At the ML-r²SCAN+rVV10 level, the (0001) surface of MgBr [R-3m] shows an ionization potential of 5.01 eV.
According to ML-DFT (r2SCAN), a (010)-oriented surface of HfCeBaPN5 [Fmmm] has an ionization potential of 3.41 eV.
At the ML-r²SCAN+rVV10 level, a (11-20)-oriented surface of ScKTeS [R3m] shows an ionization potential of 4.20 eV.
At the ML-r²SCAN+rVV10 level, a (11-20)-oriented surface of Ga35ScN36 [P3m1] shows an ionization potential of 5.76 eV.
According to ML-r²SCAN+rVV10, a (120)-oriented surface of Hf2TlCd2NaS8 [P2221] has an ionization potential of 5.82 eV.
At the ML-r²SCAN+U level, a (0001)-oriented surface of MnCdTeBr6 [P312] shows an ionization potential of 6.76 eV.
According to ML-r²SCAN+rVV10, the (10-1) surface of RbErSnBi2Te6 [P21] (remark: 4f levels left out) has an ionization potential of 4.61 eV.
At the ML-DFT (r2SCAN) level, a (121)-oriented surface of orthorhombic perovskite CrLaO3 shows an ionization potential of 4.92 eV.
According to ML-r²SCAN+rVV10, a (001)-oriented surface of BiCd6Zn2SbTe11 [P-1] has an ionization potential of 5.16 eV.
At the ML-DFT (r2SCAN) level, a (210)-oriented surface of V3ScO9 [P21/m] shows an ionization potential of 8.04 eV.
At the ML-DFT (r2SCAN) level, a (010)-oriented surface of NpRh2Rb2S6 [C2/m] shows an ionization potential of 3.84 eV.
According to ML-DFT (r2SCAN), a (11-23)-oriented surface of CoGa3O6 [R-3] has an ionization potential of 6.10 eV.
According to ML-r²SCAN+rVV10, a (10-14)-oriented surface of Eu2TeBr2 [R-3m] has an ionization potential of 3.44 eV.
At the ML-r²SCAN+rVV10 level, a (001)-oriented surface of In2AgPSe2 [I-4m2] shows an ionization potential of 5.51 eV.
According to ML-DFT (r2SCAN), the (010) surface of Al4Sb2Te3 [Imm2] has an ionization potential of 5.26 eV.
At the ML-r²SCAN+U level, the (105) surface of BaSrCu4V4O16 [I-42d] shows an ionization potential of 6.54 eV.